Calculated results with some random noise added

According to approximate HSE06, the C<sub>O</sub>–Vac<sub>O</sub> complex in ferroelectric orthorhombic HfO<sub>2</sub> has a pairing energy (neutral defects, energy released on pairing) of 3.11 eV. At the approximate HSE06 level, the La<sub>Ca</sub>–La<sub>Ca</sub> complex in fluorite CaF<sub>2</sub> (remark: the host may rearrange around La_Ca–La_Ca(-2); the host may rearrange around La_Ca(-1)) shows a pairing energy (La<sub>Ca</sub><sup>1-</sup> + La<sub>Ca</sub><sup>1-</sup> -> (La<sub>Ca</sub>-La<sub>Ca</sub>)<sup>2-</sup>, energy released on pairing) of 0.95 eV. According to approximate HSE06, the Si<sub>Al</sub>–Vac<sub>O</sub> complex in theta-Al<sub>2</sub>O<sub>3</sub> has a pairing energy (Si<sub>Al</sub><sup>1-</sup> + Vac<sub>O</sub><sup>0</sup> -> (Si<sub>Al</sub>-Vac<sub>O</sub>)<sup>1-</sup>, energy released on pairing) of 0.91 eV. According to approximate HSE06, the O<sub>N</sub>–Vac<sub>N</sub> complex in β-Si<sub>3</sub>N<sub>4</sub> in P6<sub>3</sub>/m (remark: the host may rearrange around O_N(0)) has a pairing energy (neutral defects, energy released on pairing) of 2.82 eV. At the approximate HSE06 level, the Ge<sub>Al</sub>–Si<sub>Al</sub> complex in wurtzite AlN in P6<sub>3</sub>mc shows a pairing energy (Ge<sub>Al</sub><sup>1+</sup> + Si<sub>Al</sub><sup>1+</sup> -> (Ge<sub>Al</sub>-Si<sub>Al</sub>)<sup>2+</sup>, energy released on pairing) of -0.63 eV. At the approximate HSE06 level, the Cu<sub>Zn</sub>–H<sub>i</sub> complex in B4 ZnO shows a pairing energy (neutral defects, energy released on pairing) of 1.33 eV. At the approximate HSE06 level, the Vac<sub>Si</sub>–Li<sub>i</sub> complex in low quartz (SiO<sub>2</sub>) (remark: the host may rearrange around v_Si–Li_i(0)) shows a pairing energy (Vac<sub>Si</sub><sup>1-</sup> + Li<sub>i</sub><sup>1+</sup> -> (Vac<sub>Si</sub>-Li<sub>i</sub>)<sup>0</sup>, energy released on pairing) of 2.44 eV. According to approximate HSE06, the As<sub>Si</sub>–Ti<sub>Si</sub> complex in 4H-SiC has a pairing energy (neutral defects, energy released on pairing) of 0.54 eV. According to approximate HSE06, Si on As's site next to interstitial Li in zinc-blende GaAs in F-43m has a pairing energy (E<sub>F</sub> at the VBM, energy released on pairing) of 0.71 eV. According to approximate HSE06, the Se<sub>P</sub>–Se<sub>P</sub> complex in ZB InP has a pairing energy (Se<sub>P</sub><sup>1+</sup> + Se<sub>P</sub><sup>1+</sup> -> (Se<sub>P</sub>-Se<sub>P</sub>)<sup>2+</sup>, energy released on pairing) of -0.36 eV. According to approximate HSE06, the Ca<sub>La</sub>–Hf<sub>Al</sub> complex in rhombohedral LaAlO<sub>3</sub> has a pairing energy (E<sub>F</sub> at the CBM, energy released on pairing) of 0.32 eV. According to approximate HSE06, the Vac<sub>Si</sub>–H<sub>i</sub> complex in sinoite (Si<sub>2</sub>N<sub>2</sub>O) (remark: v_Si–H_i(-3) may not be converged; v_Si(-4) may not be converged; v_Si can rearrange into a lower defect) has a pairing energy (E<sub>F</sub> at the CBM, energy released on pairing) of -0.44 eV. According to approximate HSE06, the Zr<sub>Y</sub>–Zr<sub>Y</sub> complex in cubic Y<sub>2</sub>O<sub>3</sub> has a pairing energy (Zr<sub>Y</sub><sup>0</sup> + Zr<sub>Y</sub><sup>0</sup> -> (Zr<sub>Y</sub>-Zr<sub>Y</sub>)<sup>0</sup>, energy released on pairing) of 0.04 eV. According to approximate HSE06, the Ca<sub>Ga</sub>–Si<sub>Ga</sub> complex in alpha-GaN has a pairing energy (E<sub>F</sub> at midgap, energy released on pairing) of 0.62 eV. At the approximate HSE06 level, the Mg<sub>Zn</sub>–Sn<sub>Ga</sub> complex in monoclinic InGaZnO<sub>4</sub> in P2/m (an ordered alloy) shows a pairing energy (neutral defects, energy released on pairing) of 0.11 eV. According to approximate HSE06, Ca on Ga's site next to Zn on Ga's site in beta-Ga2O3 in C2/m has a pairing energy (E<sub>F</sub> at the CBM, energy released on pairing) of -0.49 eV. At the approximate HSE06 level, Mg on B's site next to S on N's site in BN in F-43m shows a pairing energy (E<sub>F</sub> at the VBM, energy released on pairing) of 0.15 eV. At the approximate HSE06 level, the B<sub>Si</sub>–F<sub>O</sub> complex in zircon-type HfSiO<sub>4</sub> shows a pairing energy (E<sub>F</sub> at the VBM, energy released on pairing) of 0.26 eV. According to approximate HSE06, the Te<sub>P</sub>–Zn<sub>Ga</sub> complex in zincblende GaP has a pairing energy (neutral defects, energy released on pairing) of 2.75 eV. At the approximate HSE06 level, Si on Zr's site next to Ti on Zr's site in monoclinic ZrO2 in P21/c shows a pairing energy (neutral defects, energy released on pairing) of 0.01 eV. At the approximate HSE06 level, the As<sub>Si</sub>–P<sub>Si</sub> complex in Si-I shows a pairing energy (As<sub>Si</sub><sup>1+</sup> + P<sub>Si</sub><sup>1+</sup> -> (As<sub>Si</sub>-P<sub>Si</sub>)<sup>2+</sup>, energy released on pairing) of -0.98 eV. At the approximate HSE06 level, the In<sub>Zn</sub>–Li<sub>Zn</sub> complex in zincblende ZnSe in F-43m shows a pairing energy (In<sub>Zn</sub><sup>1+</sup> + Li<sub>Zn</sub><sup>1-</sup> -> (In<sub>Zn</sub>-Li<sub>Zn</sub>)<sup>0</sup>, energy released on pairing) of 0.6 eV. At the approximate HSE06 level, the N<sub>O</sub>–N<sub>O</sub> complex in argutite (GeO<sub>2</sub>) shows a pairing energy (E<sub>F</sub> at the CBM, energy released on pairing) of -0.46 eV. At the approximate HSE06 level, the B<sub>Ge</sub>–P<sub>Ge</sub> complex in zincblende Si<sub>0.5</sub>Ge<sub>0.5</sub> (an ordered alloy) shows a pairing energy (B<sub>Ge</sub><sup>1-</sup> + P<sub>Ge</sub><sup>1+</sup> -> (B<sub>Ge</sub>-P<sub>Ge</sub>)<sup>0</sup>, energy released on pairing) of 0.4 eV.